Surrogate-model predictions

P63/mmc Tc(10-11) on Pnma Co2Si(100) by ML-r2SCAN+rVV10 => interfacial work of separation 5.1 J m-2
HfB12(110) (Fm-3m)/Ni3Se2(01-12) (R32) by ML-r2SCAN+rVV10 => interfacial work of separation 2.3 J m-2